Wherever a method is named below, the value is a machine-learned estimate of what it would give, not a calculation or measurement. Some random noise has been added.

Result for a defect pair in monolayer MoSe2 with an extra Ti atom on the monolayer next to the Se monovacancy, ML-estimated HSE06 level, neutral-pair binding energy: about 3.1 eV.
The ML-estimated r2SCAN number for the bulk-to-interface segregation energy of a substitutional Se atom sitting between the IrGe (MnP type) film and the SiGe(110) surface (remark: an idealized interface) is -2.4 eV.
The ML-estimated r2SCAN value of the interface segregation energy (referenced to the dopant inside the semiconductor, negative if the best interface site attracts it) for interstitial Hf placed at the ZrGe2 (C49)-on-Ge(111) interface (remark: an idealized interface) is -2.41 eV.
The ML-estimated r2SCAN data give the bulk-to-interface transfer energy (dopant energy at the best interface site minus that in the semiconductor) for LaGe on Si(111) with an interstitial Na atom at the interface (remark: an idealized interface) as -0.7 eV.
